rubidium strontium ruthenium oxide (RbSrRu₂O₈) (space group C2/m) / ML-r²SCAN / net moment 0.13 μB per atom
yttrium silver indium sulfide (YAg₂InS₄) (space group Imma) / ML-r2SCAN+rVV10 / vibrational free energy (298 K) -38 meV/atom